# Properties predicted by machine learning for possibly hypothetical materials (not first-principles results)

MnO(10-1) surface [C2/c], from the bulk band edges by ML-HSE06 → ionization energy 4.76 eV
LiSbF6(01-12) surface [R-3], from the bulk band edges by ML-HSE06 → ionization energy 12.06 eV
InNbO4(100) surface [Cmmm], from the bulk band edges by ML-r²SCAN → ionization energy 7.64 eV
BaSn4Te5(105) surface [Immm], from the bulk band edges by ML-r2SCAN+rVV10 → ionization energy 3.94 eV
LiNO2·H2O(001) surface [P21/c], from the bulk band edges by ML-HSE06 → ionization energy 7.79 eV
LiHfO(AsO4) [Pnma], (010)-oriented surface, from the bulk band edges by ML-HSE06 → ionization energy 8.37 eV
La2B4O9 [P-1], (101) surface, from the bulk band edges by ML-HSE06 → ionization energy 7.83 eV
Rb2Se [Fm-3m], (111) surface, from the bulk band edges by ML-r2SCAN+rVV10 → ionization energy 3.17 eV
GaF3 [Pm-3m], (110) surface, from the bulk band edges by ML-HSE06 → ionization energy 12.06 eV
Mn2SrGeS4(010) surface [Pmn21], from the bulk band edges by ML-HSE06 → ionization energy 5.84 eV
Mn2ZnGeS4(120) surface [Pmn21], from the bulk band edges by ML-HSE06 → ionization energy 5.90 eV
BaYAgSe2Te(010) surface [Cmcm], from the bulk band edges by ML-r2SCAN+rVV10 → ionization energy 2.81 eV